Surrogate-model predictions

molybdenite (molybdenum disulphide) [P6_3/mmc], Be–Ta complex (Be_Mo–Ta_Mo) by ML-hybrid DFT (HSE06) => binding energy (positive if they attract) (Be_Mo(0) + Ta_Mo(-1) + h⁺ → Be_Mo–Ta_Mo(0)) 0.46 eV
polar orthorhombic hafnia, Al interstitial migration, 1- charge state by surrogate hybrid DFT (HSE06) => migration barrier 1.64 eV
w-aluminum nitride, Mn–N complex (Mn_Al–N_i) by ML-estimated hybrid DFT (HSE06) (remark: shallow levels aren't counted) => transition level above valence band (0/-1) 2.77 eV
zinc-blende gallium(III) arsenide [F-43m], Te–As complex (Te_As–As_i) by surrogate hybrid DFT (HSE06) (remark: shallow levels aren't counted) => transition level above valence band (+1/0) 0.43 eV
cubic indium(III) oxide, vacancy–Mn complex (V_In–Mn_i) by surrogate hybrid DFT (HSE06) => binding energy (positive if they attract) (Fermi level at the conduction band's bottom) 3.79 eV
carbon [Fd-3m], Hf–Mg complex (Hf_C–Mg_C) by estimated hybrid DFT (HSE06) => binding energy (positive if they attract) (Hf_C(0) + Mg_C(-1) → Hf_C–Mg_C(-1)) 2.86 eV
wurtzite gallium(III) nitride, Cr interstitial migration, 4+ charge state by ML-predicted DFT (r2SCAN) => migration barrier 1.8 eV
boron nitride [F-43m], Ba–Mg complex (Ba_B–Mg_B) by ML-predicted hybrid DFT (HSE06) => binding energy (positive if they attract) (Fermi level at mid-gap) 0.02 eV
zircon-type ZrSiO4, Al interstitial migration, 1+ charge state by ML-estimated hybrid DFT (HSE06) => migration barrier 1.31 eV
CaF2 [Fm-3m], As migration by the interstitial mechanism, fluorite-type, charge -1 by estimated DFT (r2SCAN) => migration barrier 0.75 eV
GeO2 [P3121], Sb migration by the interstitial mechanism, α-quartz, charge -1 by ML-estimated DFT (r2SCAN) => migration barrier 1.2 eV
sapphire (aluminum oxide), vacancy–Co complex (V_O–Co_i) by ML-predicted hybrid DFT (HSE06) (remark: shallow levels aren't counted) => transition level above valence band (-2/-3) 7.96 eV
diamond-cubic silicon, diffusion of Si-site Ba via Si vacancies, 2+ charge state by estimated DFT (r2SCAN) => migration barrier 2.4 eV
IGZO [P2/m], N–Zr complex (N_O–Zr_In), an ordered alloy by estimated hybrid DFT (HSE06) (remark: shallow levels aren't counted) => transition level above valence band (+1/0) 1.43 eV
B4 zinc(II) oxide, Zr–Mn complex (Zr_Zn–Mn_i) by surrogate hybrid DFT (HSE06) => binding energy (positive if they attract) (Zr_Zn(+2) + Mn_i(+1) → Zr_Zn–Mn_i(+3)) -0.93 eV
2H-tungsten diselenide [P6_3/mmc], Ni–Sb complex (Ni_W–Sb_W) by surrogate hybrid DFT (HSE06) => binding energy (positive if they attract) (Ni_W(0) + Sb_W(-1) + h⁺ → Ni_W–Sb_W(0)) 0.1 eV
cuprite copper(I) oxide, B interstitial migration, 3+ charge state by ML-predicted hybrid DFT (HSE06) => migration barrier 0.97 eV
zinc-blende silicon carbide, As–B complex (As_Si–B_C) by ML-predicted hybrid DFT (HSE06) (remark: shallow levels aren't counted) => transition level below conduction band (+1/0) 2.08 eV
rhombohedral LAO, Fe interstitial migration, neutral charge state by estimated DFT (r2SCAN) => migration barrier 1.33 eV
InGaAs2 [P-4m2], Si migration by the interstitial mechanism, ordered zinc-blende, charge +4 by estimated DFT (r2SCAN) => migration barrier 1.42 eV
baddeleyite (zirconium dioxide), Sc–Ni complex (Sc_Zr–Ni_i) by ML-hybrid DFT (HSE06) => binding energy (positive if they attract) (Sc_Zr(-1) + Ni_i(0) → Sc_Zr–Ni_i(-1)) 0.31 eV
ordered Hf0.5Zr0.5O2 [Pc], Sb–Sc complex (Sb_Hf–Sc_Hf), an ordered alloy by ML-estimated hybrid DFT (HSE06) (remark: shallow levels aren't counted) => transition level below conduction band (0/-2) 1.52 eV
zinc-blende ZnTe, Cr interstitial migration, 1+ charge state by ML-estimated DFT (r2SCAN) => migration barrier 0.51 eV
garnet Y3Al5O12, Zr interstitial migration, 2+ charge state by ML-predicted DFT (r2SCAN) => migration barrier 1.26 eV